Predictions of a model fitted to DFT for possibly hypothetical materials (not first-principles results):

compound, space group, case, method, remark, result
interface of Hg0.0625Cd0.1875Mg0.75Se with HgxCd1−xSe (x = 0.6875) grown on GaSb(001), -, -, ML-HSE06 with spin–orbit coupling, this method failed a lab check, barrier height for electrons going from Hg0.0625Cd0.1875Mg0.75Se to Hg0.6875Cd0.3125Se -1.4 eV
Os3Au8, "C2/m, No. 12", "neutral osmium vacancy defect, Os-rich", ML-r²SCAN, -, ΔE_f 0.2 eV
single-layer ZrS3 on a HfSiS electrode, -, -, ML-r2SCAN+rVV10 with HSE06 band edges, this method failed a lab check, n-SBH 0.2 eV
PdHg (101)/PbSe (110) Schottky contact, -, -, ML-r2SCAN+rVV10 with HSE06 band edges, this method failed a lab check, n-SBH -0.1 eV